Learned estimates of DFT results for real and hypothetical materials (not calculations):

formula & functional & remark & result \\
\hline
amorphous Ti36Y36Si28 oxynitride with 32% N & ML-r²SCAN & a learned potential made the glass & estimated energy gap including band tails 2.43 eV \\
melt-quenched amorphous La-Si-O-N (cation ratio La:Si = 55:45, N/(N+O) = 0.18) & ML-r²SCAN & a learned potential made the glass & estimated energy gap including band tails 3.48 eV \\
melt-quenched amorphous Si-Mg-O-N (cation ratio Si:Mg = 68:32, N/(N+O) = 0.36) & ML-r²SCAN & a learned potential made the glass & estimated energy gap including band tails 3.37 eV \\
melt-quenched amorphous SiAlSrO$_x$ (Si:Al:Sr = 46:38:16) & ML-HSE06 & a learned potential made the glass & estimated energy gap including band tails 5.50 eV \\
melt-quenched amorphous TaSiO$_x$ (Ta:Si = 62:38) & ML-r²SCAN & a learned potential made the glass & estimated energy gap including band tails 3.87 eV \\
melt-quenched amorphous Si-Ti-O-N (cation ratio Si:Ti = 94:6, N/(N+O) = 0.16) & ML-r²SCAN & a learned potential made the glass & estimated energy gap including band tails 2.52 eV \\
melt-quenched amorphous Ge–Si–Te–Se (12 at.% Ge, 13 at.% Si, 63 at.% Te and 12 at.% Se) & ML-r2SCAN+D3 & a learned potential made the glass & estimated electronic gap not counting tail states 1.11 eV \\
amorphous Si97Ti3 oxide & ML-HSE06 & a learned potential made the glass & estimated energy gap including band tails 5.84 eV \\